Surrogate-model predictions

WS2 (space group P63/mmc), Te migration by the interstitial mechanism, bulk 2H, charge -2 by surrogate r2SCAN meta-GGA -> migration barrier 1.42 eV
ZnO (space group P63mc), S migration by the interstitial mechanism, wurtzite, charge -2 by estimated HSE06 hybrid DFT -> migration barrier 1.14 eV